Values estimated by a neural network.

1. La2MgRuSe6 in R-3, (0001) surface: ML-r²SCAN predicted energy gap at the surface 0.15 eV
2. C$_{8}$H$_{18}$O$_{4}$S$_{4}$(10-1) in C2/c, no. 15: ML-r²SCAN predicted energy gap at the surface 3.92 eV